Formula, Space group, Theory, Remark, Result
Mg2KRb3F8, "R3, rhombohedral", ML-r2SCAN, -, mean electron mass 0.53 electron masses
monolayer WSi2N4 on Ru(10-11), -, ML-r2SCAN+rVV10, -, unrelaxed work of separation 0.61 J/m²
"InSe (0001) [P-6m2]/body-centered cubic W (110) junction, lattice match 2", -, ML-r2SCAN+rVV10, this method failed a lab check, work of separation 1.80 J/m²
non-crystalline Sb35Si56Ti9, -, ML-r2SCAN with HSE06's shift, a learned potential made the glass; this method failed a lab check, estimated Tauc gap 0.90 eV